| crystal | symmetry | method | highest plasma frequency [eV] |
|---|---|---|---|
| Cr2Ir3B5 (chromium iridium boride) | Imm2, No. 44 | ML-r²SCAN | 3.2 |
| Ba2MgIn7 | P-4m2 | ML-r²SCAN | 4.2 |
| Pt2Au3Zn4 intermetallic | C2/m, No. 12 | ML-r²SCAN | 7.7 |
| Mg3Zn2Pd2Rh6 intermetallic | P63/mmc, No. 194 | ML-r²SCAN | 4.6 |